A fitted model's guesses for possibly hypothetical materials:

ML-r2SCAN+rVV10 gives KAs(010) on a LiBr(100) substrate, lattice match 2 a dipole potential step across the interface of -0.70 eV.